Estimates, from a fitted model

ML-estimated Debye temperature [K]:
CaSiPb | 224
LaFe2 | 223
Mg₃Sb₀.₄₇₂₆In₀.₀₂₄₉Bi₁.₄₉₂₅Te₀.₀₁ (P-3m1, #164) | 180
F | 157
RbCl₀.₉₄I₀.₀₆ | 161
PdSb₃ | 210
BiTeAsS₂ | 190
CdCl | 160
PrFe₁.₂₂Ga₁₀.₇₈ | 298
Mo3Ru | 406
MoPBr₆NO | 132
Cd3As0.76P1.24 | 206
BaPGe | 262
CaPd2In2 | 208
Na₄BeP₂ | 332
Zr₂Ni₀.₁Fe₀.₉ | 256
CsTiSN | 258
La₂TaGa | 171
V(AlRh)₂ (P4/nmm, #129) | 415
Rb₃GdP₂ | 169
BaIrGe4Si2 | 285
BaSbPd (P-6m2, #187) | 195
AgPS | 226
LuIn5Co | 242
Pd₅As₂ | 209
FeLa₂Te₂ | 189
V₅Sn₃ (P6₃/mcm, #193) | 331
CSiW₂Y (Cmcm, #63) | 369
Ga₂GeS | 319
TmCo₃S₄ | 352
Gd₂S₄Zn | 270
C₂Ga₂Hf | 448